Machine-learning estimates, not calculations

Calculations on Sr3SnO(110) on a MgCu2(110) substrate with ML-predicted r²SCAN+rVV10 yield a work of separation of 1.6 J/m².